Machine-learning estimates for known or invented materials.

When P42/mnm RuO2(110) on Pnma LaBO3(100), fit 4 is calculated with ML-r2SCAN+rVV10 with HSE06 band edges (remark: this method failed a lab check), the n-type SBH is 4.29 eV.
We ran ML-BEEF-vdW, on RPBE's structures on the tetragonal Ti12ZnAl3 (0 0 1) surface (P4/mmm) and found that its BEEF-vdW adsorption energy of OH is -2.26 eV.
When a-(Al2O3)0.57(In2O3)0.43 is calculated with ML-r2SCAN+rVV10 (remark: a learned potential made the glass), the E is 128 GPa.
We ran ML-r2SCAN+rVV10 on rhombohedral Cs2O (0001) covered by B1 NdSb (100) (remark: this method failed a lab check) and found that its work of separation (WoS) is 0.35 J/m^2.